1. Al4GeO8 in P21: ML-DFT (r2SCAN) zero-point energy (ZPE) 91 meV/atom
2. Mn3CoB4 in Pmmm, #47: ML-DFT (r2SCAN) zero-point energy (ZPE) 78 meV/atom